Machine-learning estimates, not calculations

estimated r2SCAN run on BN (P63/mmc), bromine migration by the interstitial mechanism, hexagonal, charge +3 finished: migration energy = 0.64 eV
ML-predicted HSE06 run on CuAu-I ordered InGaAs2 (P-4m2), complex of a single F atom replacing As and one Al atom in place of a host Ga atom at nearest-neighbour separation, an ordered alloy (remark: shallow levels aren't counted) finished: ε(+2/0) referenced to the valence band edge = 0.43 eV
ML-predicted HSE06 run on silicon, S on Si's site next to interstitial Na (remark: shallow levels aren't counted) finished: position of the +2/+1 level above the VBM = 0.09 eV
estimated HSE06 run on 3C-SiC (F-43m), nearest-neighbor pair of a Mn interstitial and a C_Si substitution finished: binding energy (positive if they attract) (C_Si(0) + Mn_i(+3) → C_Si–Mn_i(+3)) = 2 eV
ML-estimated HSE06 run on ceria (CeO2) (Fm-3m), Mn_Ce-Sc_Ce complex (remark: shallow levels aren't counted) finished: -2/-3 level relative to the VBM = 2.61 eV
surrogate HSE06 run on wurtzite GaN, substitutional lanthanum on the gallium sublattice paired with oxygen on the nitrogen site finished: neutral-state association energy = 0.56 eV
surrogate HSE06 run on c-In2O3, interstitial C atom paired with a single In vacancy at nearest-neighbour distance finished: binding energy (positive if they attract) (between neutral defects) = 5.73 eV
estimated HSE06 run on bulk 2H-MoS2, N_S-Cl_i complex finished: binding energy evaluated at the valence band's top = 1.26 eV
ML-estimated HSE06 run on cubic Sc2O3 (Ia-3), 1NN complex of B substituting for Sc with La on the Sc sublattice finished: binding energy (positive if they attract) (Fermi level at mid-gap) = 0.65 eV
surrogate HSE06 run on monoclinic HfO2, nearest-neighbor pair of Sn on the Hf site and a Be atom occupying a Hf site finished: pair binding energy (Be_Hf(+2) + Sn_Hf(0) → Be_Hf–Sn_Hf(+2)) = 0.38 eV
ML-estimated HSE06 run on diamond, Bi on C's site next to interstitial Ni finished: E_B (neutral) = 1.84 eV
estimated HSE06 run on α-quartz SiO2, mobile interstitial Ga in the +1 charge state finished: migration energy = 0.2 eV